Neural-network predictions for known or invented materials (not simulated directly)

C12H34Cl6O14Lu2 [P-1, triclinic] / ML-r²SCAN+rVV10 / electron effective mass 4 m₀